To the reader: each result here is what a machine-learned model estimates the named functional would give, not a calculation or measurement. Some random noise has been added.

The table lists the surrogate HSE06 total binding energy (fully separated minus clustered, neutral charge states throughout) for the SeAl3V cluster in Ge as 3.3 eV.
Applied to the nearest-neighbour pair of interstitial Pd and a single H interstitial in SiGe, surrogate HSE06 gives the complex binding energy (sum of the two neutral formation energies minus that of the neutral pair) as about 1.22 eV.
For a system consisting of the 1NN complex of F occupying one Ge site with Pd at an interstitial site in SiGe, ordered as zinc blende (the real alloy is random) (remark: all defects neutral), the surrogate HSE06 pairwise binding energy is 2.9 eV.
The short answer is that the surrogate HSE06 pair dissociation energy (energy needed to split the neutral pair into isolated neutral defects) for a pair of adjacent defects in SiGe comprising substitutional Sr on the Ge site and the F_Si substitutional defect is 3.9 eV.
This section concerns a single W interstitial and a single Cr interstitial side by side in silicon (remark: all defects neutral), whose binding energy in surrogate HSE06 is 1.0 eV.
Question: For one Al atom in an interstitial position and B at an interstitial site side by side in Ge, what is the pairing energy (isolated neutral defects minus neutral pair, positive if bound) in surrogate HSE06? Answer: 2.3 eV.
When a complex of one vacancy and four Bi on adjoining lattice sites in silicon with an extra Ag atom between lattice sites attached (remark: all defects neutral) is treated with surrogate HSE06, the interstitial-to-cluster binding energy is 1.01 eV.
The surrogate HSE06 value of the incremental binding energy (separate cluster and interstitial minus the combined complex, all neutral) for the Hf_i defect held at a complex of one vacancy and two Se on adjoining lattice sites in Si is about 2.8 eV.
For a system consisting of the Cr interstitial bound to a vacancy whose nearest neighbours include one Sn in silicon, the surrogate HSE06 capture energy (drop in energy on adding one neutral interstitial to the neutral cluster) is about 1.6 eV.
